# Approximate values from a learned model

When F1 Fr1 Rb2 Se1 (P2₁/m) is calculated with ML-r2SCAN+rVV10 shifted to the HSE06 gap, the estimated absorption edge offset above Eg is 0.172 eV. When NaGaMo2O8 (C2/m) is calculated with ML-r2SCAN shifted to the HSE06 gap, the estimated absorption edge offset above Eg is 0.184 eV. We ran ML-r2SCAN shifted to the HSE06 gap on As2 Ge1 O8 Sr1 (C2/m) and found that its estimated absorption edge offset above Eg is 0.552 eV. We ran ML-r2SCAN+U shifted to the HSE06 gap on Cl4 F2 Rb2 U1 (P3̄) and found that its estimated absorption edge offset above Eg is 1.675 eV. When Hg2V2O7 (Pnma) is calculated with ML-r2SCAN shifted to the HSE06 gap, the estimated absorption edge offset above Eg is 0.369 eV. We ran ML-r2SCAN shifted to the HSE06 gap + spin-orbit coupling on H1 Te2 Tl5 (I4/mcm) and found that its estimated absorption edge offset above Eg is 0.425 eV. When Li1 O12 Sr4 Ta3 (Im3̄m) is calculated with ML-r2SCAN shifted to the HSE06 gap, the estimated absorption edge offset above Eg is 0.518 eV. We ran ML-r2SCAN shifted to the HSE06 gap on Ce1 H1 I4 Li1 (C2/m) and found that its estimated absorption edge offset above Eg is 0.135 eV. When Rb2PbMnCl6 (Fm-3m) is calculated with ML-r2SCAN+U shifted to the HSE06 gap, the estimated absorption edge offset above Eg is 0.236 eV. When K1 N1 Na3 O4 Re1 (I4) is calculated with ML-r2SCAN shifted to the HSE06 gap, the estimated absorption edge offset above Eg is 0.109 eV. We ran ML-r2SCAN shifted to the HSE06 gap on Ga1 S4 Sb1 (Imma) and found that its estimated absorption edge offset above Eg is 0.719 eV. When Mg1 O8 V3 (P1) is calculated with ML-r2SCAN+U shifted to the HSE06 gap, the estimated absorption edge offset above Eg is 0.102 eV. We ran ML-r2SCAN shifted to the HSE06 gap on LiAl(CO3)2 (R-3) and found that its estimated absorption edge offset above Eg is 0.414 eV. We ran ML-r2SCAN+rVV10 shifted to the HSE06 gap on Br10 Cl3 S4 Sb3 (Cmcm) and found that its estimated absorption edge offset above Eg is 0.147 eV. We ran ML-r2SCAN+rVV10 shifted to the HSE06 gap on Be1 Mg1 O2 (I4̄2d) and found that its estimated absorption edge offset above Eg is 0.085 eV. We ran ML-r2SCAN+rVV10 shifted to the HSE06 gap on SrLi2PuBr2Cl6 (P-1) and found that its estimated absorption edge offset above Eg is 0.130 eV. We ran ML-r2SCAN+rVV10 shifted to the HSE06 gap on AgC₂Cs₂H₄S (P1̄) and found that its estimated absorption edge offset above Eg is 0.160 eV. When Tl2VTe2Se (C2/m) is calculated with ML-r2SCAN+rVV10 shifted to the HSE06 gap, the estimated absorption edge offset above Eg is 0.215 eV. We ran ML-r2SCAN+rVV10 shifted to the HSE06 gap on C26H30N8NiS4 (P-1) and found that its estimated absorption edge offset above Eg is 0.118 eV. We ran ML-r2SCAN shifted to the HSE06 gap on Cu1 Na1 O8 Ta2 (Cc) and found that its estimated absorption edge offset above Eg is 0.107 eV. We ran ML-r2SCAN+rVV10 shifted to the HSE06 gap on RbNaCdTe2 (P3m1) and found that its estimated absorption edge offset above Eg is 0.054 eV. We ran ML-r2SCAN shifted to the HSE06 gap on FrCs3K2Tl6F12 (P-1) and found that its estimated absorption edge offset above Eg is 0.106 eV. When Cl5 Pa1 (I4/m) is calculated with ML-r2SCAN+rVV10 shifted to the HSE06 gap, the estimated absorption edge offset above Eg is 0.207 eV. When Na12Al3GaAs8 (Ibam) is calculated with ML-r2SCAN shifted to the HSE06 gap, the estimated absorption edge offset above Eg is 0.158 eV. When H6 Li1 Mg1 Mn1 (C2/c) is calculated with ML-r2SCAN+U shifted to the HSE06 gap, the estimated absorption edge offset above Eg is 0.204 eV. When Ba1 Bi2 S10 Te2 (C2/m) is calculated with ML-r2SCAN shifted to the HSE06 gap + spin-orbit coupling, the estimated absorption edge offset above Eg is 0.139 eV. We ran ML-r2SCAN shifted to the HSE06 gap on Ba2 Dy1 Nb1 O6 (Cc) (remark: 4f levels left out) and found that its estimated absorption edge offset above Eg is 0.211 eV. We ran ML-r2SCAN shifted to the HSE06 gap on Cd1 F10 Pb4 (P6₃/mcm) and found that its estimated absorption edge offset above Eg is 0.274 eV. When NaSrNbSe4 (P21/m) is calculated with ML-r2SCAN+rVV10 shifted to the HSE06 gap, the estimated absorption edge offset above Eg is 0.260 eV. When CsCu2BrCl2 (P21/m) is calculated with ML-r2SCAN+rVV10 shifted to the HSE06 gap, the estimated absorption edge offset above Eg is 0.308 eV. When Ra2 S1 Te1 (R3̄m) is calculated with ML-r2SCAN+rVV10 shifted to the HSE06 gap, the estimated absorption edge offset above Eg is 0.194 eV. We ran ML-r2SCAN+rVV10 shifted to the HSE06 gap on C₄H₂₀PtN₄Te₂ (P1̄) and found that its estimated absorption edge offset above Eg is 0.117 eV.